Estimates for ideal, clean interfaces

Formula & Method & Remark & Result \\
\hline
LiCl(100) [Fm-3m] on BaTiF6(01-12) [R-3m] & ML-predicted r2SCAN+rVV10 & - & ideal work of separation (W_sep) 0.46 J m⁻² \\
NbPd3(101) [I4/mmm] on SrSn2As2(0001) [R-3m] & ML-predicted r2SCAN+rVV10 & - & ideal work of separation (W_sep) 2.42 J m⁻² \\
TaB(010) [Cmcm] on Sr3SiO(010) [Pnma] & ML-predicted r2SCAN+rVV10 & this method failed a lab check: work of separation & ideal work of separation (W_sep) 1.95 J m⁻² \\
HoTe(100) [Fm-3m] on Cs(110) [Im-3m] & ML-predicted r2SCAN+rVV10 & - & ideal work of separation (W_sep) 0.42 J m⁻² \\
Ti5Si3(10-10) [P63/mcm] on YB2(10-11) [P6/mmm] & ML-predicted r2SCAN+rVV10 & - & ideal work of separation (W_sep) 3.26 J m⁻² \\
HoHg(111) [Pm-3m] on CaCd2Sb2(0001) [P-3m1] & ML-predicted r2SCAN+rVV10 & this method failed a lab check: work of separation & ideal work of separation (W_sep) 1.74 J m⁻² \\
NiBr2(0001) [R-3m] on KNO3(11-20) [R3m] & ML-predicted r2SCAN+rVV10 & - & ideal work of separation (W_sep) 0.22 J m⁻² \\
YRh2(111) [Fd-3m] on ErMg(110) [Pm-3m] & ML-predicted r2SCAN+rVV10 & - & ideal work of separation (W_sep) 2.97 J m⁻² \\
Ni2In3(0001) [P-3m1] on Bi2O2S(110) [Pnnm] & ML-predicted r2SCAN+rVV10 & this method failed a lab check: work of separation & ideal work of separation (W_sep) 0.65 J m⁻² \\
AgYTe2(001) [P-421m] on Cs2PbCl6(100) [Fm-3m] & ML-predicted r2SCAN+rVV10 & - & ideal work of separation (W_sep) 0.41 J m⁻² \\
SiO2(100) [P41212] on RuGe(110) [P213] & ML-predicted r2SCAN+rVV10 & - & ideal work of separation (W_sep) 2.04 J m⁻² \\
Zr2Si(101) [I4/mcm] on PtSe2(0001) [P-3m1] & ML-predicted r2SCAN+rVV10 & - & ideal work of separation (W_sep) 1.93 J m⁻² \\
La(001) deposited on B-terminated HfB2(0001) & ML-predicted r2SCAN+rVV10 & this method has passed no lab check, and failed one on pairs that react & separation work 4.41 J m⁻² \\
TiAlN2(110) [P4/mmm] [rock salt (100)] on TiSe2(0001) [P-3m1] & ML-predicted r2SCAN+rVV10 & - & ideal work of separation (W_sep) 1.21 J m⁻² \\
Rh(111) deposited on LiYF4(112) & ML-predicted r2SCAN+rVV10 & this method failed a lab check: a work of adhesion's change between two substrates & separation work 0.59 J m⁻² \\
Cmc21 Ag2GeS3(100) on P63mc InN(10-10) & ML-predicted r2SCAN+rVV10 & - & ideal work of separation (W_sep) 0.76 J m⁻² \\
Fd-3m YPt2(111) on P63/mmc Lu(0001) & ML-predicted r2SCAN+rVV10 & - & ideal work of separation (W_sep) 4.2 J m⁻² \\
Fm-3m Co2MnSi(111) on P4mm PbTiO3(100) & ML-predicted r2SCAN+rVV10 & this method failed a lab check: work of separation & ideal work of separation (W_sep) 2.09 J m⁻² \\
Au(111) deposited on brookite-structured TiO2(001) & ML-predicted r2SCAN+rVV10 & this method failed a lab check: a work of adhesion's change between two substrates & separation work 0.64 J m⁻² \\
TiC(100) [Fm-3m] on Ba2PCl(10-14) [R-3m] & ML-predicted r2SCAN+rVV10 & this method failed a lab check: work of separation & ideal work of separation (W_sep) 0.76 J m⁻² \\
Ti(10-11) [P63/mmc] on SnNb2O6(100) [C2/c] & ML-predicted r2SCAN+rVV10 & this method failed a lab check: work of separation & ideal work of separation (W_sep) 2.52 J m⁻² \\
R-3m CdCN2(01-12) on R3m GeTe(11-20) & ML-predicted r2SCAN+rVV10 & - & ideal work of separation (W_sep) 0.43 J m⁻² \\
Al2Ge2O7(11-1) [C2/c] on ZnS(110) [F-43m] & ML-predicted r2SCAN+rVV10 & - & ideal work of separation (W_sep) 0.42 J m⁻² \\
HoTl(100) [Pm-3m] on PtIn2(110) [Fm-3m] & ML-predicted r2SCAN+rVV10 & - & ideal work of separation (W_sep) 2.57 J m⁻² \\